The following values are all machine-learning estimates of the named functional's results, rather than calculations or measurements. Some random noise has been added.

For the segregation energy (minimum dopant energy over interface sites minus its energy within the semiconductor) of the Sb/Si(001) heterointerface hosting Ru at an interstitial site (remark: an idealized interface), ML-predicted r2SCAN yields -1.2 eV.
With exchange and correlation described by ML-predicted r2SCAN, the interface segregation energy (referenced to the dopant inside the semiconductor, negative if the best interface site attracts it) for Te substituting for Si at the junction of Mo2C (ζ-Fe2N type) and SiGe(001) (remark: an idealized interface) is -1.94 eV.
Based on ML-predicted r2SCAN, the interfacial dopant segregation energy for interstitial S placed at the amorphous Ga2O3-on-Si(001) interface (remark: an idealized interface; a learned potential made the glass) is estimated at -2.7 eV.
Density functional theory with ML-predicted r2SCAN+rVV10 puts the interfacial work of separation for the Cu(111)/ZrC(001) (rock salt structure) junction incorporating a sheet density of 7.5e14 Cl atoms per cm² (remark: this method has passed no lab check, and failed one on pairs that react) at 0.8 J/m2.
